Output of a DFT surrogate (not simulated directly)

ML-HSE run on DyHoSiGeO8 [#8] finished: optical permittivity ε_opt = 3.35
ML-r2SCAN+rVV10 with HSE06 band edges run on Si-terminated X1 oxyorthosilicate-type La2SiO5(010)/Au(001) interface finished: φBn = 3.03 eV
ML-r2SCAN+rVV10 run on amorphous Si60Al40 oxynitride with 19% N (remark: a learned potential made the glass) finished: mass density (ρ) = 2.71 g/cm3
ML-r2SCAN+rVV10 run on P-3m1 La2O3(0001) on P-3m1 BaMg2As2(0001) (remark: this method failed a lab check) finished: W_sep = 1.05 J/m2
ML-r2SCAN+rVV10 run on MgAs2 [#98] finished: shear elastic modulus = 20.9 GPa
ML-r2SCAN+rVV10 run on anti-rutile-type Ti2N(101)/Pd(001) interface (remark: this method failed a lab check) finished: W_sep = 4.18 J/m2
ML-HSE run on V2OF8 [#13] finished: predicted Eg = 4.51 eV
ML-rev-vdW-DF2 run on NaSrBr3 [#161] finished: predicted Eg = 4.43 eV